| formula | symmetry | functional | remark | highest-frequency Γ mode without LO–TO splitting [cm-1] |
|---|---|---|---|---|
| CaH5K3 | Pnnm, orthorhombic | ML-r2SCAN | without LO-TO splitting | 1146 |
| Ba3TiAs2O9 | P63/mmc | ML-r2SCAN | without LO-TO splitting | 825 |